ML-r²SCAN predicts that Sr4La3Zn4Si7Sn2 in Pmmn has a density of states at the Fermi level of 0.269 per eV per atom. ML-r²SCAN predicts that Y3Sc2Ga3O12 garnet has a magnetization M of 0.000 μ_B/atom.